Estimates for ideal, clean interfaces

tetragonal FeNi (100) grown on cubic GaN (110) by estimated r²SCAN+rVV10 (remark: this method failed a lab check: work of separation) -> interfacial work of separation 2.3 J m-2
orthorhombic BaAg2 (011) grown on trigonal MgCl2 (0001) by estimated r²SCAN+rVV10 (remark: this method failed a lab check: work of separation) -> interfacial work of separation 0.4 J m-2
film of CuPd (110) on matlockite-type LaOBr (001) by estimated r²SCAN+rVV10 (remark: this method failed a lab check: a work of adhesion's change between two substrates) -> interfacial work of separation 0.6 J m-2
trigonal Co2AlSi2 (01-11) grown on monoclinic LaTaO4 (001) by estimated r²SCAN+rVV10 (remark: this method failed a lab check: work of separation) -> interfacial work of separation 0.9 J m-2